Estimates, from a fitted model

# ML-estimated band gap energy [eV]; ML-estimated thermal conductivity k [W/m·K]; ML-estimated volume per atom [Å³/atom]; ML-estimated bulk modulus [GPa]
LaMg₃P₃, 1.1 3.4 22.6 59
BaGa₂SiSe₆, 2.8 0.65 26.1 39.5
CaDyCuSe₃, 2.0 1.3 23.2 54
BaAl₁.₈₈Ga₀.₁₂Se₄, 3.9 1.2 28.5 32.6
Cd3Al2H12, 3.9 2.2 12.02 21.0
Ba₃As₃BrO₁₀, 4.7 1.7 17.35 61
Mo₂O₈Rb₂Sr, 4.4 1.5 17.98 34.5
Sn₀.₉₈In₀.₀₂S₂, 2.2 4.1 22.8 29.7
Ga₀.₆₈In₀.₃₂As₀.₆Sb₀.₄, 0.59 4.8 26.5 64
NaIn₀.₈₅Fe₀.₁₅O₂ (space group R-3m), 2.8 4.0 12.07 111
Sb₂S₀.₅₃Se₂.₄₇, 1.2 0.9 26.6 29.7
Sn₀.₈₉₇₃Ge₀.₀₉₉₇Se, 0.8 0.9 26.7 34.4
Cs0.04K0.76Fe1.6Se2, 0.59 1.8 24.6 21.4
Cs0.75Rb0.25ZnF3, 7.5 1.6 16.58 48.6
AlSb₀.₉₂Ge₀.₀₈, 1.4 14 28.4 57
Cs₉Bi₁₃S₂₄, 1.3 0.56 31.5 25.7
KTa₀.₇ErV₃.₃O₁₂, 2.8 2.8 15.07 66
Bi₂As₂O₇, 3.3 1.7 13.97 85
NaCsO, 2.9 1.2 21.7 29.3
ZnS0.04O0.96, 3.2 19 12.30 137
Ba₃PN, 1.1 1.1 29.9 34.7
CaCu2B2O6, 2.6 4.7 11.34 76
Mn₀.₀₆Eu₀.₉₄CdGeS₄, 2.5 1.3 23.9 44.8
NdErTe₃, 0.8 0.9 31.5 52